# Output of a DFT surrogate for possibly hypothetical materials (not first-principles results)

Compound	Method	Remark	Estimated Tauc gap [eV]
non-crystalline germanium-silicon-tellurium (8 at.% Ge, 11 at.% Si and 81 at.% Te)	ML-r²SCAN with HSE06's shift	a learned potential made the glass; this method failed a lab check	0.69
amorphous Ti63Ta25Sc7Zr5 oxide	ML-r²SCAN with HSE06's shift	a learned potential made the glass; this method failed a lab check	4.16
non-crystalline Ta-Al-B-O (cation ratio Ta:Al:B = 60:32:8)	ML-r²SCAN with HSE06's shift	a learned potential made the glass; this method failed a lab check	4.83
non-crystalline Ti-Ta-Y-O (cation ratio Ti:Ta:Y = 56:36:8)	ML-r²SCAN with HSE06's shift	a learned potential made the glass; this method failed a lab check	4.20
non-crystalline Si$_{18.7}$Ti$_{11.4}$Zn$_{10.6}$O$_{36.2}$N$_{23.1}$	ML-r²SCAN with HSE06's shift	a learned potential made the glass; this method failed a lab check	3.46
non-crystalline Y/La-doped GeO$_{2}$ (12 cation % Y and 6 cation % La)	ML-r²SCAN with HSE06's shift	a learned potential made the glass; this method failed a lab check	4.68
non-crystalline (Al$_{0.65}$Lu$_{0.35}$)$_{2}$O$_{3}$	ML-r²SCAN with HSE06's shift	a learned potential made the glass; this method failed a lab check	5.55
amorphous Sn70Sb19In11 oxide	ML-r²SCAN with HSE06's shift	a learned potential made the glass; this method failed a lab check	2.24
non-crystalline Ta-Al-Y-O (cation ratio Ta:Al:Y = 53:27:20)	ML-r²SCAN with HSE06's shift	a learned potential made the glass; this method failed a lab check	4.92
non-crystalline Hf-Ba-O (cation ratio Hf:Ba = 56:44)	ML-r²SCAN with HSE06's shift	a learned potential made the glass; this method failed a lab check	5.24
amorphous Fe79B21 oxynitride with 67% N	ML-r²SCAN with HSE06's shift	a learned potential made the glass; this method failed a lab check	2.81
non-crystalline silver-selenium-sulfur (9 at.% Ag, 67 at.% Se and 24 at.% S)	ML-r²SCAN with HSE06's shift	a learned potential made the glass; this method failed a lab check	1.07
non-crystalline Ta-Zr-Nb-Ba-O (cation ratio Ta:Zr:Nb:Ba = 34:32:17:17)	ML-r²SCAN with HSE06's shift	a learned potential made the glass; this method failed a lab check	4.66
non-crystalline Ta-Y-Zr-O (cation ratio Ta:Y:Zr = 73:14:13)	ML-r²SCAN with HSE06's shift	a learned potential made the glass; this method failed a lab check	4.74
non-crystalline (La$_{0.77}$Al$_{0.23}$)$_{2}$O$_{3}$	ML-r²SCAN with HSE06's shift	a learned potential made the glass; this method failed a lab check	5.17
non-crystalline Si-P-Al-O (cation ratio Si:P:Al = 49:32:19)	ML-r²SCAN with HSE06's shift	a learned potential made the glass; this method failed a lab check	7.46
non-crystalline Al/Ta/B-doped SiO$_{2}$ (10 cation % Al, 9 cation % Ta and 5 cation % B)	ML-r²SCAN with HSE06's shift	a learned potential made the glass; this method failed a lab check	5.64
non-crystalline Te-Bi-W-La-O (cation ratio Te:Bi:W:La = 47:24:18:11)	ML-r²SCAN with HSE06's shift	a learned potential made the glass; this method failed a lab check	3.66
amorphous Bi59Ni32Hf9 oxide	ML-r²SCAN with HSE06's shift	a learned potential made the glass; this method failed a lab check	3.16
amorphous Al91La9 oxynitride with 41% N	ML-r²SCAN with HSE06's shift	a learned potential made the glass; this method failed a lab check	4.60
amorphous Al62Si38 oxynitride with 11% N	ML-r²SCAN with HSE06's shift	a learned potential made the glass; this method failed a lab check	5.71
non-crystalline arsenic-tellurium-selenium (9 at.% As, 64 at.% Te and 27 at.% Se)	ML-r²SCAN with HSE06's shift	a learned potential made the glass; this method failed a lab check	0.63
non-crystalline germanium-silicon-tellurium-selenium (16 at.% Ge, 2 at.% Si, 14 at.% Te and 68 at.% Se)	ML-r²SCAN with HSE06's shift	a learned potential made the glass; this method failed a lab check	1.37
amorphous Ti77Al18Nb5 oxide	ML-r²SCAN with HSE06's shift	a learned potential made the glass; this method failed a lab check	4.05
amorphous Pt51Ca33Sr16 oxide	ML-r²SCAN with HSE06's shift	a learned potential made the glass; this method failed a lab check	3.75
non-crystalline germanium-antimony-tellurium (14 at.% Ge, 35 at.% Sb and 51 at.% Te)	ML-r²SCAN with HSE06's shift	a learned potential made the glass; this method failed a lab check	0.53
non-crystalline Si$_{30.2}$Al$_{12.9}$O$_{11.4}$N$_{45.5}$	ML-r²SCAN with HSE06's shift	a learned potential made the glass; this method failed a lab check	4.72
non-crystalline Hf$_{24.3}$Ba$_{14.3}$Al$_{1.2}$O$_{51.2}$N$_{9}$	ML-r²SCAN with HSE06's shift	a learned potential made the glass; this method failed a lab check	4.02
non-crystalline antimony-tellurium-sulfur (48 at.% Sb, 42 at.% Te and 10 at.% S)	ML-r²SCAN with HSE06's shift	a learned potential made the glass; this method failed a lab check	0.53
non-crystalline Bi-doped ZrO$_{2}$ (14 cation % Bi)	ML-r²SCAN with HSE06's shift	a learned potential made the glass; this method failed a lab check	4.40
non-crystalline zirconium-selenium-sulfur (30 at.% Zr, 49 at.% Se and 21 at.% S)	ML-r²SCAN with HSE06's shift	a learned potential made the glass; this method failed a lab check	1.91
amorphous Sb21Ge14Se65	ML-r²SCAN with HSE06's shift	a learned potential made the glass; this method failed a lab check	1.63